Estimated by a model fitted to DFT

ML-HSE06 run on monoclinic HfO2, complex of Ag in place of one Hf atom and C in place of one O atom (remark: shallow levels aren't counted) finished: transition level above valence band (+4/+3) = 1.25 eV